According to ML-r²SCAN with HSE06 band edges, Al on Si's site in BaSi6ON8 in Imm2 (in the growth that favours it most) (remark: further charges may be stable) has a midgap formation energy of 0.22 eV.
According to ML-r²SCAN with HSE06 band edges, a substitutional astatine impurity at the oxygen site (AtO) in BaTiO₃ in R3m (in the growth that favours it most) (remark: further charges may be stable) has a midgap formation energy of 3.59 eV.
At the ML model of the study of a defect (r²SCAN, against HSE06's band edges, with one trapped carrier's self-interaction removed) level, a substitutional cadmium impurity at the chromium site (CdCr) in NaCr₃S₅ in C2/m (remark: further charges may be stable) shows a defect formation energy E_f (EF at midgap, most favorable chemical potentials) of 1.13 eV.
According to ML-r²SCAN+rVV10 with HSE06 band edges, In vacancy in InGeS in R-3m (in the growth that favours it most) (remark: further charges may be stable) has a midgap formation energy of 2.08 eV.
At the ML-r²SCAN+rVV10 with HSE06 band edges level, a lithium-on-silicon antisite (LiSi) in Li₂SrSiTe₄ in I4̄2m (in the growth that favours it most) (remark: further charges may be stable) shows a midgap formation energy of 1.32 eV.
At the ML-r²SCAN+rVV10 with HSE06 band edges level, Fe on W's site in WFe15P64 in P1 (in the growth that favours it most) (remark: further charges may be stable) shows a midgap formation energy of 0.70 eV.
At the ML model of the study of a defect (r²SCAN, against HSE06's band edges) level, interstitial H in Be2Si2AsP3 in C2 (remark: further charges may be stable) shows a defect formation energy E_f (EF at midgap, most favorable chemical potentials) of 1.87 eV.
According to an ML model of the study of a defect (r²SCAN, against HSE06's band edges), a hydrogen interstitial defect (Hᵢ) in Ti₂OCl₂ in C2/m (remark: further charges may be stable) has a defect formation energy E_f (EF at midgap, most favorable chemical potentials) of 1.08 eV.
According to ML-r²SCAN+rVV10 with HSE06 band edges, a substitutional terbium impurity at the bismuth site (TbBi) in BiSbSe₃ in Pnma (in the growth that favours it most) (remark: further charges may be stable) has a midgap formation energy of 0.27 eV.
According to ML-r²SCAN+rVV10 with HSE06 band edges, a substitutional lithium impurity at the gallium site (LiGa) in YMgGaS₄ in Imma (in the growth that favours it most) (remark: further charges may be stable) has a midgap formation energy of 1.62 eV.
According to ML-r²SCAN with HSE06 band edges, a substitutional sulfur impurity at the phosphorus site (SP) in Ba₃P₁₄ in P2₁/c (in the growth that favours it most) (remark: further charges may be stable) has a midgap formation energy of 1.72 eV.
According to ML-r²SCAN with HSE06 band edges, a substitutional nitrogen impurity at the oxygen site (N_O) in ScVO₂(SeO₃)₂ in P2₁/c (in the growth that favours it most) (remark: further charges may be stable) has a midgap formation energy of 3.85 eV.
According to ML-r²SCAN with HSE06 band edges, the zinc vacancy (VZn) in ZnBe₂Te₃ in Cc (in the growth that favours it most) (remark: further charges may be stable) has a midgap formation energy of 0.11 eV.
At the ML-r²SCAN with HSE06 band edges level, a hydrogen interstitial defect (Hᵢ) in Bi₂Si₂O₇ in C2/m (in the growth that favours it most) (remark: further charges may be stable) shows a midgap formation energy of 0.45 eV.
According to ML-r²SCAN with HSE06 band edges, a substitutional silver impurity at the zinc site (AgZn) in zinc-blende ZnO (in the growth that favours it most) (remark: further charges may be stable) has a midgap formation energy of 2.09 eV.
According to ML-r²SCAN+rVV10 with HSE06 band edges, Al on Sn's site in Pd2SnS12 in P-1 (in the growth that favours it most) (remark: further charges may be stable) has a midgap formation energy of 0.35 eV.
At the ML-r²SCAN with HSE06 band edges level, interstitial oxygen (Oᵢ) in GeV₂O₇ in Pa3̄ (in the growth that favours it most) (remark: further charges may be stable) shows a midgap formation energy of 2.42 eV.
According to ML-r²SCAN with HSE06 band edges, a hydrogen interstitial defect (Hᵢ) in Si₃Se₄S₂O₁₈ in P3̄ (in the growth that favours it most) (remark: further charges may be stable) has a midgap formation energy of 1.14 eV.
At the ML-r²SCAN with HSE06 band edges level, interstitial lithium (Liᵢ) in Li₂SiS₃ in Cc (in the growth that favours it most) (remark: further charges may be stable) shows a midgap formation energy of 0.51 eV.
According to an ML model of the study of a defect (r²SCAN, against HSE06's band edges), a substitutional magnesium impurity at the gallium site (MgGa) in Li₃Ag₂AuGa₆O₁₂ in P3̄1m (remark: further charges may be stable) has a defect formation energy E_f (EF at midgap, most favorable chemical potentials) of -0.31 eV.
According to ML-r²SCAN with HSE06 band edges, a substitutional aluminum impurity at the zirconium site (AlZr) in Th₃ZrO₈ in P1 (in the growth that favours it most) (remark: further charges may be stable) has a midgap formation energy of 1.01 eV.
According to ML-r²SCAN+rVV10 with HSE06 band edges, a substitutional bromine impurity at the selenium site (BrSe) in Ba₂P₂Se₆ in P2₁/c (in the growth that favours it most) (remark: further charges may be stable) has a midgap formation energy of 1.36 eV.
At the ML-r²SCAN with HSE06 band edges level, a lithium interstitial defect (Liᵢ) in Ca₆RuO₈ in Fm3̄m (in the growth that favours it most) (remark: further charges may be stable) shows a midgap formation energy of 0.66 eV.
According to ML-r²SCAN+rVV10 with HSE06 band edges, a substitutional manganese impurity at the magnesium site (MnMg) in MgBeTe₂ in I4̄2d (in the growth that favours it most) (remark: further charges may be stable) has a midgap formation energy of -0.10 eV.